Predictions of a model fitted to DFT for real and hypothetical materials

* InP–In0.5625Al0.4375As0.9375P0.0625 heterointerface grown on InP(110): ML-HSE06 + spin-orbit coupling (remark: this method failed a lab check) barrier height for electrons going from InP to In0.5625Al0.4375As0.9375P0.0625 0.17 eV
* rhombohedral Ta4V9 in R-3m, No. 166, (01-15) slab: ML-r²SCAN work function 3.96 eV
* orthorhombic Ca16Mg7ZnAs8P8 in Cmc21, No. 36: ML-r2SCAN+rVV10 and HSE06 low-frequency dielectric constant 15.4
* In0.9375Al0.0625As0.5P0.5–Zn0.25Cd0.625Mg0.125S heterointerface grown on Zn0.625Cd0.375Se(001): ML-HSE06 + spin-orbit coupling (remark: this method failed a lab check) barrier height for holes going from In0.9375Al0.0625As0.5P0.5 to Zn0.25Cd0.625Mg0.125S 1.35 eV
* monoclinic Bi2FePdO6 in Pm, No. 6, (001) slab, from the bulk band edges: ML-HSE ionization potential 5.51 eV
* tetragonal Zr2CuGa2 in P4/mbm, No. 127, (221) slab: ML-r²SCAN surface energy 1.86 J/m^2
* amorphous (In2O3)0.538(ZnO)0.292(SnO2)0.169: ML-r2SCAN+rVV10 (remark: a learned potential made the glass) density ρ 6.70 g/cm^3
* hexagonal Zr2Co3Al in P63/mmc, No. 194, (10-12) slab: ML-r²SCAN surface energy 2.15 J/m^2
* triclinic MgAl2TeS3 in P1, No. 1: ML-r2SCAN+rVV10 electron band mass 0.43 m_e
* rhombohedral Rb4NaF6 in R-3c, No. 167: ML-r²SCAN heat of formation -2.67 eV/atom
* monoclinic Sr3Ge2As4 in C2/c, No. 15: ML-r2SCAN and r2SCAN+rVV10 low-frequency dielectric constant 15.6
* amorphous (PbO)0.693(WO3)0.17(Al2O3)0.074(La2O3)0.062: ML-r²SCAN (remark: a learned potential made the glass) static dielectric constant 19.0
* amorphous (SiO2)0.78(Ta2O5)0.13(TiO2)0.09: an ML model of a learned potential density ρ 3.35 g/cm^3
* orthorhombic yttrium chromite in Pnma, No. 62: ML-r²SCAN elastic shear modulus 106 GPa
* orthorhombic NbRh6Be5 in Immm, No. 71: ML-r²SCAN plasma frequency 4.27 eV
* monoclinic La2O2(O2) in C2/m, No. 12, N_O defect: an ML model of the study of a defect (r2SCAN, against HSE06's band edges) (remark: further charges may be stable) energy of formation of the defect with the Fermi energy at the gap centre, in the growth limit that favours it 3.47 eV
* monoclinic Mg3MnZnS5 in C2/c, No. 15: ML-r²SCAN low-frequency dielectric constant 14.0
* Ca2PdZn4Ga3 in P-4m2, (112) surface: ML-r²SCAN surface energy 0.94 J/m^2
* Zr5Sc6GaN10 in P2/m, neutral N vacancy, N-rich: ML-r²SCAN formation energy 3.57 eV
* triclinic Bi3TaO7 in P-1, No. 2, Bi_i defect, growth conditions most conducive to defect formation: ML-r2SCAN with HSE06 band edges (remark: further charges may be stable) formation energy with the Fermi level at midgap 2.64 eV
* monoclinic WHMnO4 in P21/m, No. 11: ML-r²SCAN heat of formation -1.90 eV/atom
* orthorhombic Li2Se3 in Cmc21, No. 36: ML-r²SCAN elastic shear modulus 12.1 GPa
* amorphous Ca78Zr13Mg9: ML-r²SCAN (remark: a learned potential made the glass) formation energy E_f 0.12 eV/atom
* Sr2AgO2Br in R-3m, Ce on Sr's site: ML-DD-RSH-CAM (remark: further charges may be stable) charge-state transition level (0/1+) referenced to the VBM 4.30 eV
* amorphous Sb32In25Te43: ML-r2SCAN+rVV10 (remark: a learned potential made the glass) Young modulus 27.7 GPa
* tetragonal La2Zr5Fe4Cu3Rh in P4mm, No. 99: ML-r²SCAN room-temperature resistivity 44.9 uOhm cm
* bcc molybdenum, dilute Ca dopant: ML-r²SCAN dissolution energy from the elemental solute 2.86 eV
* tetragonal La2NbSi in P42/n, No. 86, (130) slab: ML-GGA-PBEsol work function 2.93 eV
* tetragonal Ca2AuGa7 in P4mm, No. 99: ML-r²SCAN plasma frequency 4.85 eV
* In0.875Ga0.125As–In0.6875Ga0.3125As0.4375Sb0.5625 heterointerface grown on InSb(001): ML-HSE06 + spin-orbit coupling (remark: this method failed a lab check) barrier height for holes going from In0.875Ga0.125As to In0.6875Ga0.3125As0.4375Sb0.5625 -0.16 eV
* monoclinic Cs5S2F in C2/c, No. 15: ML-r2SCAN+rVV10 estimated energy band gap 2.44 eV
* tetragonal Be2PbGeSb4 in I-4, No. 82: ML-HSE estimated energy band gap 0.10 eV